formula; space group; functional; shear modulus [GPa]
lithium magnesium orthosilicate (Li₂MgSiO₄); Pca2₁; ML-r²SCAN; 50
In4GaN5; Cmc21; ML-r²SCAN; 66